1. CsInS2 (C2/c, monoclinic): ML-DFT-r2SCAN high-frequency dielectric constant 3.91
2. Zn2InO4 (P-1, triclinic): ML-DFT-HSE06 high-frequency dielectric constant 3.99
3. MgSn2Se5 (P2/c, monoclinic): ML-DFT-r2SCAN high-frequency dielectric constant 8.5
4. Ca3CeHfO7 (C2/c, monoclinic): ML-DFT-HSE06 high-frequency dielectric constant 3.68
5. MgSbF5 (C2/c, monoclinic): ML-DFT-HSE06 high-frequency dielectric constant 2.34
6. Cs2SnI4Br2 (C2/m): ML-r²SCAN and r²SCAN+rVV10 high-frequency dielectric constant 4.15
7. CsNb2PSe10 (Pc, monoclinic): ML-HSEsol high-frequency dielectric constant 6.19
8. CuMoO4 (P-1, triclinic): ML-DFT-HSE06 high-frequency dielectric constant 4.63